Calculated results with some random noise added

We ran approximate HSE06 on a single F atom replacing O with one C atom in place of a host O atom as its nearest neighbour in alpha-quartz SiO2 (space group P3221) (remark: the host may rearrange around C_O–F_O(+3); C_O–F_O(+3) may not be converged; C_O–F_O(+1) has rearranged away from the named sites) and found that its transition level above valence band (+3/+1) is 1.4 eV.
We ran approximate HSE06 on a nearest-neighbor pair of an In_Ga substitution and Fe in place of one Ga atom in monoclinic Ga2O3 and found that its +1/0 level, VBM-referenced is 1.04 eV.
When C occupying one Si site adjacent to substitutional C on the Si site in 3C-SiC is calculated with approximate HSE06, the ε(+1/0) referenced to the valence band edge is 0.48 eV.
When the 1NN complex of a single C atom replacing N with O occupying one N site in BN (space group F-43m) is calculated with approximate HSE06, the ε(+1/0) − E_V is 0.2 eV.
When one N atom in place of a host O atom as a nearest neighbour of a vacancy left by a missing Al atom in α-Al2O3 is calculated with approximate HSE06 (remark: N_O–v_Al can rearrange into a lower defect), the transition level above valence band (-1/-3) is 3.28 eV.
When a nearest-neighbor pair of N substituting for O and Cl at an O site in monoclinic ZrO2 is calculated with approximate HSE06, the position of the 0/-1 level above the VBM is 4.82 eV.
We ran approximate HSE06 on Si on Hf's site in Hf0.5Zr0.5O2 in hafnia's polar orthorhombic form, with Hf and Zr in alternate (001) planes (remark: some electrons of Si_Hf(-2) may be the host's own) and found that its -1/-2 charge-state transition energy above the VBM is 4.97 eV.
When substitutional lithium on the gallium sublattice in wurtzite GaN is calculated with approximate HSE06, the ε(+1/0) above the valence band maximum is -0.21 eV.
When a complex of Si on the Ga sublattice and one N atom in place of a host As atom at nearest-neighbour separation in cubic GaAs is calculated with approximate HSE06, the energy of the +1/-1 transition above the valence band top is 1.11 eV.
When Sc on Hf's site in monoclinic HfO2 is calculated with approximate HSE06 (remark: the host may rearrange around Sc_Hf(+1)), the (+1/0) level measured from the valence band maximum is 0.14 eV.